Output of a DFT surrogate for real and hypothetical materials (not first-principles results).

* InGaAs (In content 62.5%)/ZnSe heterojunction, coherently strained to (001)-oriented InP: ML-HSE06 with spin–orbit coupling (remark: this method failed a lab check) E_c(ZnSe) - E_c(In0.625Ga0.375As) 0.7 eV